Source of all values: a machine-learned model estimating the named method's output, not calculations or measurements. Some random noise has been added.

The ML-predicted r2SCAN data give the film-substrate work of separation (including relaxation, with the impurity remaining on the surface where it is more stable) for an interface holding H at 10.1 atoms per nm² between Au(001) and Li2SiO3(100) (remark: not checked against measurements) as about 0.06 J/m2.
The ML-predicted HSE06 prediction for the attachment energy (one extra neutral interstitial joining a neutral cluster, positive if bound) of the InV cluster in diamond-cubic Ge (Fd-3m) after capturing an interstitial Mn atom is 2.55 eV.
For the relaxed work of separation (cost per unit area of detaching the film, with the impurity on the more favourable face) of an interface holding a sheet density of 7.1e14 N atoms per cm² between Ru(0001) and LaAlO3(10-10) (remark: not checked against measurements), ML-predicted r2SCAN yields about 0.7 J/m2.
The ML-predicted HSE06 value of the pairing energy (neutral pair from neutral constituents, > 0 is attractive) for Cr_{i}–Hf_{Si} in zincblende Si0.5Ge0.5 (an ordered alloy) is 1.2 eV.
In this work, the binding energy (positive if they attract) (between neutral defects) for a H interstitial defect paired with a Cu substitutional on Hf in HZO (HfZrO₄) (Pc, monoclinic, an ordered alloy) at the ML-predicted HSE06 level is 4.8 eV.
In the ML-predicted r2SCAN description of an interface between Na and Ge(111) containing one Te atom in place of a host Ge atom (remark: an idealized interface), the interface segregation energy is about -3.72 eV.
According to ML-predicted HSE06, the incremental interstitial binding energy for interstitial Ag attached to the vacancy-centred Mg3V cluster in diamond cubic silicon (Fd-3m) (remark: all defects neutral) equals about 3.1 eV.
Result for a complex of Nb substituting for Mo and one Ru atom in place of a host Mo atom at nearest-neighbour separation in monolayer MoSe2 (remark: all defects neutral), ML-predicted HSE06 level, binding energy: about 1.23 eV.
The ML-predicted r2SCAN number for the segregation energy per dopant atom of a single Ga atom replacing Ge at the plane of contact between ZrSi (FeB type) and Ge(111) (remark: an idealized interface) is about -0.4 eV.
The short answer is that the ML-predicted HSE06 pair binding energy (neutral defects, positive means attraction) for the S_i-Nb_La complex in A-lanthana is 4.01 eV.
For an interstitial Cl atom at the plane of contact between LaSn3 and Si(100) (remark: an idealized interface), ML-predicted r2SCAN gives the solute segregation energy (energy with the dopant at its preferred interface site less that with it in the semiconductor) as -5.3 eV.
